Estimated by a model fitted to DFT

zincblende aluminium arsenide, Pd interstitial migration, q = 0
functional: estimated HSE
migration barrier: 0.39 eV